# A fitted model's guesses for real and hypothetical materials

We ran ML-r²SCAN with HSE06 band edges on interstitial H in CaCuAs in P63/mmc (remark: further charges may be stable) and found that its acceptor level (0/-) above E_v is 0.0 eV.

We ran ML-r2SCAN meta-GGA on Ge1 Si1 Y3 in R-3m and found that its estimated energy band gap is 0.0 eV.

We ran ML-r2SCAN meta-GGA on Ni1 Pt1 Si2 in Pmn21 and found that its plasma frequency is 4.8 eV.

When Nb3 Rh8 Sc1 in P3m1 is calculated with ML-r2SCAN meta-GGA, the modulus of rigidity (G) is 91 GPa.

We ran ML-r2SCAN meta-GGA on Mn5Pd3B4 in Amm2 and found that its modulus of rigidity (G) is 89 GPa.

We ran ML-r2SCAN meta-GGA on the Rh3Mo/a-HfO2 interface, with 4.5 interfacial O atoms per nm² (remark: a learned potential made the glass) and found that its unrelaxed interfacial separation energy per unit area is 2.5 J/m².

When a-Ti–Te–Se (6 at.% Ti, 33 at.% Te and 61 at.% Se) is calculated with ML-r2SCAN meta-GGA (remark: a learned potential made the glass), the ε(0) is 20.

When Mg2 Ra1 Sb2 in P-3m1 is calculated with ML-r²SCAN and r²SCAN+rVV10, the electronic part of the relative permittivity (ε_el) is 9.

When BaSrMgSbAs in Cmc21 is calculated with ML-HSE06 hybrid DFT, the electronic part of the relative permittivity (ε_el) is 8.

When a-HfZrSiLaOx (Hf:Zr:Si:La = 40:26:20:14) is calculated with ML-r²SCAN with HSE06's shift (remark: a learned potential made the glass; this method failed a lab check), the estimated Tauc-plot optical bandgap is 5.5 eV.

When Na2 Se4 Sn1 Zn1 in P4/nbm is calculated with ML-HSE06 hybrid DFT, the estimated energy band gap is 2.1 eV.

We ran ML-r²SCAN+U on the (100) surface plane of Ge1 Ni1 O3 in C2/m and found that its surface energy per unit area is 0.5 J/m².